Estimates, from a fitted model

For each compound: ML-estimated coefficient of thermal conductivity [W/(cm K)]; ML-estimated atomic volume Ω [Å^3]
BrIrAs, 0.0374 21.1
Y0.45Al0.55As, 0.051 23.2
Nd2Si3O9, 0.0187 13.14
P2SrO4, 0.0284 15.22
Eu0.01Ho0.99VO4, 0.077 13.26
HfTeWO7, 0.0172 14.20
NdAlS3, 0.0141 20.3
NaCeFeO4, 0.0396 12.99
AgTbSe2, 0.0089 24.8
K6Sn3P5, 0.0154 30.6
O4SiSn, 0.196 11.61
NaY0.5Lu0.5F4 (I4_1/a), 0.0359 12.74
Mg3GaP3, 0.0325 20.9
Cs3In2I6F3, 0.00466 37.2
Yb3Ga5O12 garnet, 0.059 11.39
GaBS3, 0.0352 19.45
VCoP, 0.102 11.57
ErSeBr, 0.0249 29.9
K4SrTe3O12, 0.0168 15.33
YMnTe3, 0.0107 28.6
Pb0.06Mn0.94PS3, 0.0457 21.1
Cs4CdBr6, 0.00391 40.3
CaGa2GeO6, 0.0434 11.83
Ca3InP3, 0.0233 24.2
K2C2S7, 0.0139 23.3
CuNi2S3, 0.060 15.21
Hg0.49Be0.51Se, 0.0122 21.7
SrSbSe3PbF, 0.0059 25.8
RbNaB4S7, 0.0194 21.8
Rb0.95K0.05F, 0.0158 22.7
NaEuBi, 0.0161 32.9
Zn0.85Cd0.15In2Te4, 0.0165 33.0